Rough figures, taken from calculations and perturbed at random

Compound	Space group	System	Functional	Remark	Result
BeO	P6<sub>3</sub>mc	Ag<sub>i</sub> migration, wurtzite, charge state 0, unpaired electrons: 1	approximate HSE06	-	migration barrier (within the (0 0 1) plane) 1.32 eV
La<sub>2</sub>O<sub>3</sub>	P-3m1	Ru<sub>i</sub> migration, hexagonal, charge state +1, unpaired electrons: 1	approximate r²SCAN	-	migration barrier (within the (0 0 1) plane) 2.38 eV
GaSb	F-43m	Zn<sub>i</sub> migration, zinc-blende, charge state 0	approximate r²SCAN	At the lowest form or the saddle a carrier is only weakly bound, and spreads over much of the supercell	migration barrier (in all three dimensions) 1.46 eV
O<sub>3</sub>Y<sub>2</sub>	Ia-3	W<sub>i</sub> migration, bixbyite, charge state +6	approximate HSE06	In r2SCAN a form with the displaced host atom further from the guest, or the host further rearranged, lies up to 0.9 eV below the lowest compact form	migration barrier (in all three dimensions) 2.31 eV
Se<sub>2</sub>W	P6<sub>3</sub>/mmc	Ga<sub>i</sub> migration, bulk 2H, charge state +1	approximate r²SCAN	r2SCAN's barrier changed by -0.13 eV from the smaller supercell to the larger, so it may not be converged in the cell's size	migration barrier (within the (0 0 1) plane) 0.93 eV
SnO2	P42/mnm	Ag migration by the interstitial mechanism, rutile, charge +1	approximate r²SCAN	-	migration barrier (along [0 0 1]) 0.39 eV
BN	F-43m	Cr migration by the interstitial mechanism, zinc-blende, charge 0	approximate HSE06	At the highest saddle the closed shell isn't the lowest electronic state	migration barrier (in all three dimensions) 3.47 eV
C	Fd-3m	Ag<sub>i</sub> migration, diamond-cubic, charge state 0, unpaired electrons: 3	approximate r²SCAN	If the spin changes on the way, to 1 unpaired electrons, the barrier in r2SCAN could be as low as 4.51 eV; If the spin changes on the way, to 1 unpaired electrons, the barrier in HSE06 could be as low as 4.36 eV	migration barrier (in all three dimensions) 6.12 eV
Y3Al5O12	Ia-3d	Au migration by the interstitial mechanism, garnet, charge -1	approximate r²SCAN	r2SCAN's barrier changed by +0.37 eV from the smaller supercell to the larger, so it may not be converged in the cell's size; In r2SCAN a form with the displaced host atom further from the guest, or the host further rearranged, lies up to 0.9 eV below the lowest compact form	migration barrier (in all three dimensions) 1.56 eV
In<sub>2</sub>O<sub>3</sub>	Ia-3	W<sub>i</sub> migration, bixbyite, charge state +4	approximate r²SCAN	In r2SCAN a form with the displaced host atom further from the guest, or the host further rearranged, lies up to 1.2 eV below the lowest compact form; If the spin changes on the way, to 2 unpaired electrons, the barrier in r2SCAN could be as low as 1.58 eV; If the spin changes on the way, to 2 unpaired electrons, the barrier in HSE06 could be as low as 1.50 eV	migration barrier (in all three dimensions) 1.82 eV
FOY	R-3m	Au<sub>i</sub> migration, rhombohedral, charge state +1	approximate r²SCAN	-	migration barrier (within the (0 0 1) plane) 1.98 eV
AsB	F-43m	Y–vacancy pair moving on the B sublattice, zinc-blende, charge state -3	approximate r²SCAN	In r2SCAN the search met a form with two or more host atoms on other elements' sites, 1.8 eV under the path's top	migration barrier (in all three dimensions) 3.76 eV